Surrogate-model predictions

baddeleyite-type hafnium(IV) oxide, Cr–Ti defect pair (Cr(i)–Ti(Hf)) by ML-estimated HSE → pair binding energy for E_F at the CBM (energy released on pairing) -0.26 eV
diamond cubic Si (space group Fd-3m), As on Si's site next to interstitial Li by ML-estimated HSE (remark: shallow levels aren't counted) → charge-state transition level (0/+2) referenced to the VBM 0.89 eV
InP (indium monophosphide), Cu–B defect pair (Cu(In)–B(In)) by ML-predicted HSE → pair binding energy for neutral defects (energy released on pairing) 0.09 eV
InGaZnO4 (indium gallium zinc oxide) (space group No. 10), complex formed by a vanadium interstitial defect and a substitutional W impurity at the Zn site, an ordered alloy by ML-predicted HSE → pair binding energy for neutral defects (energy released on pairing) 1.19 eV
α-quartz silicon(IV) oxide, Cu–Cu defect pair (Cu(i)–Cu(i)) by ML-predicted HSE → pair binding energy for (Cu(i)-Cu(i))^{0} from Cu(i)^{-1} + Cu(i)^{+1} (energy released on pairing) 2.58 eV
sinoite (disilicon dinitride oxide), I–As defect pair (I(O)–As(N)) by estimated HSE → pair binding energy for (As(N)-I(O))^{+3} from As(N)^{+1} + I(O)^{+2} (energy released on pairing) -0.28 eV
baddeleyite (zirconium(IV) oxide), Ba–B defect pair (Ba(Zr)–B(Zr)) by ML-predicted HSE (remark: shallow levels aren't counted) → charge-state transition level (-3/-1) referenced to the VBM 2.25 eV
ZrSiO4 (space group I41/amd), Ge on Si's site next to P on O's site by surrogate HSE (remark: shallow levels aren't counted) → charge-state transition level (+1/+3) referenced to the VBM 2.36 eV
GaN (gallium mononitride), Ni–P defect pair (Ni(i)–P(N)) by ML-predicted HSE (remark: shallow levels aren't counted) → charge-state transition level (+1/+2) referenced to the VBM 0.92 eV
wurtzite BeO (space group P63mc), Hf on Be's site next to interstitial K by surrogate HSE (remark: shallow levels aren't counted) → charge-state transition level (-3/-1) referenced to the VBM 9.26 eV
4H-carborundum, Ni–O defect pair (Ni(i)–O(C)) by ML-estimated HSE (remark: shallow levels aren't counted) → charge-state transition level (0/+1) referenced to the VBM 2.23 eV
beta-gallium sesquioxide (space group No. 12), Zr–As defect pair (Zr(Ga)–As(O)) by ML-predicted HSE → pair binding energy for Fermi level at the host's own trapped hole's level (energy released on pairing) -1.65 eV